Surrogate-model predictions

With ML-HSE06, we obtain for a silver dopant on a zirconium site complexed with a lithium dopant on a zirconium site in baddeleyite (ZrO2) an E_b for E_F = E_v + E_g/2 (positive means attraction) of -1.13 eV.
Calculations on migration of the nickel interstitial in monoclinic HfO2 (space group P21/c, #14) (monoclinic, +3 charge state) with ML-estimated HSE06 yield a migration barrier of 3.6 eV.
Calculations on an iodine dopant on an oxygen site complexed with a zinc dopant on a tin site in rutile SnO2 with ML-estimated HSE06 yield an E_b for neutral defects (positive means attraction) of 4.04 eV.
Calculations on migration of the silicon interstitial in ZnTe (+4 charge state) with ML-predicted HSE06 yield a migration barrier of 1.49 eV.
Calculations on a tin dopant on a silicon site complexed with the oxygen vacancy in α-quartz SiO2 with estimated HSE06 yield an E_b for Sn(Si)^1- + V(O)^0 ⇌ (Sn(Si)-V(O))^1- (positive means attraction) of 1.89 eV.
With surrogate HSE06, we obtain for an aluminum dopant on a gallium site complexed with a beryllium interstitial defect in GaAs an E_b for Al(Ga)^0 + Be(i)^2+ ⇌ (Al(Ga)-Be(i))^2+ (positive means attraction) of 0.02 eV.
With ML-HSE06, we obtain for Mn on Si's site next to P on Si's site in beta-Si3N4 (space group P63/m) (remark: shallow levels aren't counted) a transition level ε(1+/2+) measured from the VBM of 0.52 eV.
With surrogate HSE06, we obtain for B on Si's site next to Lu on Si's site in diamond cubic Si (space group Fd-3m) an E_b for B(Si)^1- + Lu(Si)^1+ + h⁺ ⇌ (B(Si)-Lu(Si))^1+ (positive means attraction) of 1.05 eV.
Calculations on a tin dopant on a carbon site complexed with a nickel interstitial defect in zinc blende SiC with ML-HSE06 yield an E_b for Sn(C)^1+ + Ni(i)^1+ ⇌ (Sn(C)-Ni(i))^2+ (positive means attraction) of 0.5 eV.
With estimated HSE06, we obtain for Be on Ge's site next to N on O's site in rutile GeO2 (space group P42/mnm) an E_b for Be(Ge)^0 + N(O)^4+ ⇌ (Be(Ge)-N(O))^4+ (positive means attraction) of 3.97 eV.
Calculations on a silver dopant on a zirconium site complexed with a copper interstitial defect in tetragonal ZrSiO4 (space group I41/amd, #141) with surrogate HSE06 (remark: shallow levels aren't counted) yield a transition level ε(2−/1−) measured from the VBM of 3.52 eV.
Calculations on Ti migration by the interstitial mechanism in ZnSe (space group F-43m) (zinc-blende, charge 0) with estimated r²SCAN yield a migration barrier of 1.11 eV.
Calculations on an iron dopant on a hafnium site complexed with an oxygen-on-zirconium antisite in monoclinic ordered Hf0.5Zr0.5O2 (space group Pc, #7) (an ordered alloy) with ML-estimated HSE06 yield an E_b for neutral defects (positive means attraction) of 0.95 eV.
Calculations on a lanthanum dopant on a zinc site complexed with a silicon dopant on an oxygen site in ZnO with ML-predicted HSE06 yield an E_b for E_F = E_v + E_g/2 (positive means attraction) of 0.2 eV.
With estimated HSE06, we obtain for Mo migration by the vacancy mechanism in CdTe (space group F-43m) (zinc-blende, on Cd's site, paired with a vacancy of Cd, charge +2) a migration barrier of 1.73 eV.
Calculations on V(Ag)-mediated Zn(Ag) diffusion in Ag with ML-r²SCAN yield a migration barrier of 0.59 eV.